Surrogate-model predictions

monoclinic HfO2 (P21/c), In on Hf's site next to P on O's site
functional: surrogate HSE06
pairing energy (> 0 is attractive) for (In_Hf–P_O)^{2+} from In_Hf^{1-} + P_O^{3+}: 1.46 eV